Machine-learning estimates, not calculations

## Ibam V6Si5(011) on I4/mcm Mo2B(101)
ML-estimated r²SCAN+rVV10 results
work of separation: 4.74 J/m²

## TiSi₂ (111) (C54 structure) covered by Pt (111)
ML-estimated r²SCAN+rVV10 results
remark: this method has passed no lab check, and failed one on pairs that react
work of separation: 4.09 J/m²

## BaPd (010)/GaO₂H (100) interface
ML-estimated r²SCAN+rVV10 results
remark: this method failed a lab check: work of separation
work of separation: 0.84 J/m²

## ScNi₂ (111)/Ni₃Ge (111) interface
ML-estimated r²SCAN+rVV10 results
work of separation: 4.15 J/m²

## MgPd (100)/FeAl₃Si₂ (100) interface
ML-estimated r²SCAN+rVV10 results
work of separation: 3.5 J/m²

## NaH (100)/IrF₃ (101̄1) interface
ML-estimated r²SCAN+rVV10 results
work of separation: 2.45 J/m²

## tetragonal ZrO₂ (001)/Cu₂ZnSiTe₄ (001) interface
ML-estimated r²SCAN+rVV10 results
work of separation: 0.55 J/m²

## ThTe (110)/ZnF₂ (110) interface
ML-estimated r²SCAN+rVV10 results
remark: this method failed a lab check: work of separation
work of separation: 1.43 J/m²

## I4/mcm W2B(001) on R-3 BiI3(0001)
ML-estimated r²SCAN+rVV10 results
remark: this method failed a lab check: work of separation
work of separation: 1.2 J/m²

## RbSmO₂ (101̄4)/Cu₂O (110) interface
ML-estimated r²SCAN+rVV10 results
work of separation: 1.27 J/m²

## TiGa₃ (112)/NbGa₃ (001) interface
ML-estimated r²SCAN+rVV10 results
work of separation: 3.14 J/m²

## WN (0001)/LaB₆ (111) interface
ML-estimated r²SCAN+rVV10 results
work of separation: 5.07 J/m²

## I4/mcm Zr2Ni(101) on P-31c Ti3O(10-11)
ML-estimated r²SCAN+rVV10 results
work of separation: 4.12 J/m²

## Fd-3m ScNi2(100) on Fm-3m Al(111)
ML-estimated r²SCAN+rVV10 results
work of separation: 3.83 J/m²

## Mg (101̄0)/Hf (101̄1) interface
ML-estimated r²SCAN+rVV10 results
work of separation: 2.43 J/m²

## Pnma FeB(110) on Fm-3m Li2Se(110)
ML-estimated r²SCAN+rVV10 results
remark: this method failed a lab check: work of separation
work of separation: 1.13 J/m²